Estimated by a model fitted to DFT

ML-predicted HSE06 predicts that the nearest-neighbour pair of interstitial Cu and substitutional F on the O site in alpha-Al2O3 (R-3c) has a binding energy of the pair in charge state +2 of -0.23 eV.
estimated HSE06 gives substitutional Se on the Si sublattice paired with interstitial Fe in diamond cubic Si a pair binding energy at total charge +2 of 0.16 eV.
estimated HSE06 predicts that Al on the Sn sublattice next to Sc occupying one Sn site in rutile SnO2 has a binding energy (positive if they attract) (Fermi level at the conduction band's bottom) of -0.35 eV.
estimated HSE06 gives S substituting for O directly beside substitutional C on the La site in hexagonal La2O3 an energy released by the reaction C_La(-4) + S_O(0) → C_La–S_O(-4) of 1.76 eV.
ML-predicted HSE06 predicts that the Mo_In-Fe_i pair in bixbyite In2O3 has a binding energy in the neutral charge state of 0.27 eV.
estimated HSE06 gives a complex of Sr substituting for Hf and an empty Zr lattice site at nearest-neighbour separation in Hf0.5Zr0.5O2 in hafnia's polar orthorhombic form, with Hf and Zr in alternate (001) planes (remark: shallow levels aren't counted) an energy of the -4/-6 transition above the valence band top of 2.51 eV.
ML-estimated HSE06 gives the nearest-neighbour pair of C at a site normally held by N and the P_N substitutional defect in orthorhombic Si2N2O (remark: shallow levels aren't counted) a E(+2/+1) − E_VBM of 0.41 eV.
ML-predicted HSE06 predicts that Fe on Hf's site next to Lu on Hf's site in polar orthorhombic HfO2 (remark: shallow levels aren't counted) has an energy of the +1/0 transition below the conduction band bottom of 5.45 eV.